Surrogate-model predictions

| Crystal | Space group | System | Functional | Result |
|---|---|---|---|---|
| bulk hexagonal BN | - | rhenium replacing a boron atom paired with tungsten at a boron site | surrogate HSE06 | E_B (neutral) 1.73 eV |
| Hf0.5Zr0.5O2 in hafnia's polar orthorhombic form, with Hf and Zr in alternate (001) planes | - | N_i interstitial beside In replacing a Hf atom | ML-estimated HSE06 | binding energy (attraction positive) for In_Hf(-1) + N_i(+1) → In_Hf–N_i(0) 0.44 eV |
| germanium | - | Ga-on-Ge substitution as a nearest neighbour of substitutional Zn on the Ge site | ML-HSE06 | binding energy (positive if they attract) (Ga_Ge(-1) + Zn_Ge(-2) → Ga_Ge–Zn_Ge(-3)) -0.88 eV |
| InGaZnO4 | P2/m | single Y atom replacing In next to a vacancy left by a missing Zn atom, an ordered alloy | ML-HSE06 | neutral-state association energy 0.11 eV |
| anatase (TiO2) | - | titanium vacancy beside a Cu_Ti substitution | ML-estimated HSE06 | binding energy (positive if they attract) (Cu_Ti(-2) + v_Ti(0) → Cu_Ti–v_Ti(-2)) 0.74 eV |
| hafnon, HfSiO4 | - | complex of substitutional Sc on the Si sublattice and a Cu atom at an interstitial site | surrogate HSE06 | fixed-charge binding energy for Sc_Si(-1) + Cu_i(-1) → Sc_Si–Cu_i(-2) 0.2 eV |
| monoclinic HfO2 | P21/c | Cu at an interstitial site and F occupying one O site side by side | surrogate HSE06 | binding energy (positive if they attract) (Fermi level at the host's own trapped hole's level) -0.9 eV |
| monoclinic Ga2O3 | - | nearest-neighbor pair of a F atom at an interstitial site and a N atom occupying an O site | surrogate HSE06 | charge-neutral pair binding energy 1.33 eV |
| rutile SnO2 | - | Ag substituting for Sn next to Y replacing a Sn atom | ML-estimated HSE06 | binding energy (Fermi level at the valence band's top) 0.67 eV |
| zinc-blende BAs | - | single As atom replacing B as a nearest neighbour of La occupying one B site | ML-HSE06 | charge-conserving binding energy for As_B(+1) + La_B(0) → As_B–La_B(+1) 0.02 eV |
| β-Si3N4 | - | Be_Si-Sn_Si complex | ML-predicted HSE06 | binding energy (attraction positive) for Be_Si(-2) + Sn_Si(0) → Be_Si–Sn_Si(-2) 0.13 eV |
| rhombohedral LaAlO3 | - | Sb_Al-Sb_La pair | surrogate HSE06 | defect-pair binding energy for Sb_Al(0) + Sb_La(0) → Sb_Al–Sb_La(0) 0.49 eV |